Properties predicted by machine learning for known or invented materials:

Crystal	Symmetry	Case	Functional	Remark	Result
potassium gallium thorium oxide (KGaThO₄)	#173	-	ML-DFT-HSE06	-	electronic permittivity 3.22
zinc tin oxide (ZnSnO₃)	#62	-	ML-GW (G0W0 from r²SCAN)	-	estimated band gap 3.56 eV
potassium nickel cobalt oxide (KNi₂CoO₆)	#15	-	ML-r²SCAN+U+rVV10	-	estimated band gap 1.58 eV
a-Fe₀.₇₂Ga₀.₁₁Zr₀.₁Ta₀.₀₇	-	-	ML-DFT-r2SCAN	a learned potential made the glass	formation energy 0.04 eV/atom
Ti₃Cu₂ZnGa₆ intermetallic	#123	Zn_Cu–Cu_Zn double antisite, charge: 0	ML-DFT-r2SCAN	-	energy to exchange two nearby atoms 0.06 eV
aluminum fluoride (AlF₃)	#167	Hᵢ center	ML-DFT-HSE06	further charges may be stable	transition level above valence band (0/-1) 7.62 eV
SrMg₅Hg₂ intermetallic	#71	-	ML-DFT-r2SCAN	-	shear modulus 20.4 GPa
ZnAg7Pd2Pt4	I4/mmm	-	ML-DFT-PBEsol	-	resistivity at 300 K 4.24 μΩ cm
thorium palladium carbide (ThPdC₂)	#61	-	ML-DFT-HSE06	-	estimated band gap 0.00 eV
sodium magnesium iron fluoride (Na₆MgFeF₁₃)	#152	(101̄0) surface plane	ML-DFT-r2SCAN	-	surface energy 0.43 J/m²
Nb₁₅Cr intermetallic	#221	-	ML-DFT-r2SCAN	-	bulk modulus 166 GPa
Co(0001) on Ta2O5(100) (B-type pentoxide structure)	-	-	ML-r²SCAN+rVV10 with HSE06 band edges	-	electron barrier 0.98 eV